Estimated by a model fitted to DFT

* orthorhombic PtSi(100)/cubic Co2MnAl(100): estimated r2SCAN+rVV10 interface separation energy 3.8 J/m²
* cubic VIr3(100)/tetragonal TiAlN2(110) [rock salt (100)]: estimated r2SCAN+rVV10 interface separation energy 3.2 J/m²
* hexagonal Ru(10-11)/cubic K2PdCl6(110): estimated r2SCAN+rVV10 (remark: this method failed a lab check: work of separation) interface separation energy 1.8 J/m²
* trigonal PbSb2O6(11-20)/orthorhombic KCuO2(110): estimated r2SCAN+rVV10 interface separation energy 0.4 J/m²
* hexagonal Sr(0001)/monoclinic LuTaO4(010): estimated r2SCAN+rVV10 (remark: this method failed a lab check: work of separation) interface separation energy 1 J/m²
* orthorhombic ScGe(010)/monoclinic CoGe(100): estimated r2SCAN+rVV10 interface separation energy 2.7 J/m²
* rhombohedral MoB2(10-14)/hexagonal Pt2Si3(10-10): estimated r2SCAN+rVV10 interface separation energy 2.7 J/m²
* Fd-3m ZnCr2O4(100) on I-4 Cu2ZnGeTe4(001): estimated r2SCAN+rVV10 interface separation energy 1.2 J/m²
* orthorhombic YSi(001)/orthorhombic ZrSi(111): estimated r2SCAN+rVV10 interface separation energy 1.9 J/m²
* orthorhombic TaB(001)/hexagonal CuS(0001): estimated r2SCAN+rVV10 interface separation energy 3 J/m²
* orthorhombic RuB2(100)/rhombohedral Sb(01-15): estimated r2SCAN+rVV10 interface separation energy 1.5 J/m²
* orthorhombic CaZrO3(001)/rhombohedral CaCN2(11-20): estimated r2SCAN+rVV10 interface separation energy 1.4 J/m²
* I41/a CaWO4(112) on R-3 YI3(0001): estimated r2SCAN+rVV10 interface separation energy 0.2 J/m²
* cubic NaCl(110)/rhombohedral AlF3(10-14): estimated r2SCAN+rVV10 interface separation energy 0.7 J/m²
* Re(0001)/CaWO4(001) (scheelite structure) stack: estimated r2SCAN+rVV10 (remark: this method failed a lab check: a work of adhesion's change between two substrates) work of interfacial separation per unit area 0.9 J/m²
* P-3m1 TiSe2(0001) on Fd-3m HfMo2(111): estimated r2SCAN+rVV10 interface separation energy 2.4 J/m²
* La(001)/NiSi(111) (MnP structure) stack: estimated r2SCAN+rVV10 (remark: this method has passed no lab check, and failed one on pairs that react) work of interfacial separation per unit area 2.9 J/m²
* AgMg(110)/PtSi(111) (MnP structure) stack: estimated r2SCAN+rVV10 (remark: this method has passed no lab check, and failed one on pairs that react) work of interfacial separation per unit area 2.3 J/m²
* tetragonal In(001)/cubic V3Ge(100): estimated r2SCAN+rVV10 interface separation energy 2.4 J/m²
* hexagonal TiB2(0001)/rhombohedral Ti2O3(0001): estimated r2SCAN+rVV10 interface separation energy 3.7 J/m²
* tetragonal BaTiO3(100)/rhombohedral NaInSe2(10-11): estimated r2SCAN+rVV10 interface separation energy 0.8 J/m²
* tetragonal MoB(001)/hexagonal Dy(0001): estimated r2SCAN+rVV10 interface separation energy 3.7 J/m²
* cubic TiRu(100)/rhombohedral RbIO3(11-20): estimated r2SCAN+rVV10 (remark: this method failed a lab check: work of separation) interface separation energy 4.9 J/m²
* P4/mbm V3B2(100) on P21/c MoO2(100): estimated r2SCAN+rVV10 interface separation energy 2.7 J/m²
* cubic Rb3AuO(110)/monoclinic Bi2O3(010): estimated r2SCAN+rVV10 interface separation energy 0.8 J/m²
* orthorhombic Na2PtO2(011)/cubic Y2O3(110): estimated r2SCAN+rVV10 interface separation energy 1.6 J/m²
* orthorhombic CrB(010)/orthorhombic PtGe2(101): estimated r2SCAN+rVV10 interface separation energy 3.6 J/m²
* hexagonal AlB2(10-11)/tetragonal CrO2(110): estimated r2SCAN+rVV10 interface separation energy 2.8 J/m²
* I-42d ZnSiAs2(110) on Pm-3m ScF3(110): estimated r2SCAN+rVV10 interface separation energy 0.8 J/m²
* tetragonal Ta5Si3(101)/tetragonal Ta2B(211): estimated r2SCAN+rVV10 interface separation energy 4.7 J/m²
* hexagonal Ni3N(11-21)/hexagonal C(0001): estimated r2SCAN+rVV10 interface separation energy 0.4 J/m²
* Cmc21 MoP2(010) on Fddd InOF(100): estimated r2SCAN+rVV10 (remark: this method failed a lab check: work of separation) interface separation energy 1.4 J/m²